Co₁₁Ho₃B₄ in P6/mmm, (101̄4) slab
functional: an ML model of the study of adsorption in HSE06+D4 (starting from r2SCAN's structures)
S adsorption energy (HSE06+D4): -3.22 eV

Cu₂ZrNdN₃ in P2₁/m, (001) slab
functional: ML-RPBE
*OH adsorption energy ΔE from RPBE: 0.19 eV

LaRhZr₄ in I422, (211) slab
functional: an ML model of the study of adsorption in HSE06 (starting from r2SCAN's structures)
DFT-HSE06 adsorption energy of atomic oxygen: -3.52 eV

AuAg₇Pd₄ in P1̄, (102̄) slab
functional: an ML model of the study of adsorption in HSE06 (starting from r2SCAN's structures)
energy of adsorption of OH from the Heyd–Scuseria–Ernzerhof (HSE06) functional: 0.82 eV